Note: every value here is a machine-learned estimate of the named method's result; none was calculated or measured. Some random noise has been added.

Our ML-HSE estimate of the binding energy (positive if they attract) (between neutral defects) for a Cu substitutional on Al neighboring a Ta interstitial defect in zinc-blende aluminum arsenide (F-43m) is 2.79 eV.
For an interstitial H atom at the germanium(100) face beneath a layer of La5Si3 (remark: an idealized interface), we find the ML-r²SCAN interface segregation energy to be -1.51 eV.
With the ML-r²SCAN+rVV10 functional, the work of separation (relaxed separated slabs minus the joined interface, per unit area, with the impurity on its preferred side) for the thallium(0001)/ditungsten carbide (111) junction incorporating Mg at a coverage of 1.43 ML (remark: this method has passed no lab check, and failed one on pairs that react) works out to 1.57 J/m^2.
If ML-r²SCAN is used for Na at an interstitial site at the buried interface of cobalt monosilicide-covered silicon(111) (remark: an idealized interface), the resulting minimum segregation energy (interface minus semiconductor interior, at the most favourable site) is -2.6 eV.
Evaluating the work of separation for the tin(100)-on-ditungsten carbide (111) interface carrying 7.1e14 H atoms per square centimetre (remark: this method has passed no lab check, and failed one on pairs that react) with ML-r²SCAN+rVV10 gives about 1.64 J/m^2.
In the ML-r²SCAN description of the Pt5Ga3/silicon(100) heterointerface hosting Al on a host lattice site (remark: an idealized interface), the segregation energy per dopant atom is about -1.61 eV.
